Estimated by a model fitted to DFT

When trigonal Ti₆O(0001) deposited on cubic TiRu(110) is calculated with ML-predicted r2SCAN+rVV10, the interfacial work of separation is 4.83 J/m2.

We ran ML-predicted r2SCAN+rVV10 on tetragonal Ti₅Si₄(001) deposited on cubic TaN(100) and found that its interfacial work of separation is 2.91 J/m2.